ML estimates (not first-principles results).

When the (001) surface of Ti2V19Mo (space group Pmmm) is calculated with ML-RPBE, the E_ads(O) from RPBE is -2.62 eV.